ZrTiMn4(0001) surface (P-3m1, No. 164) by ML-r²SCAN => NH3 adsorption energy using the regularized-restored SCAN (r²SCAN) functional -1.2 eV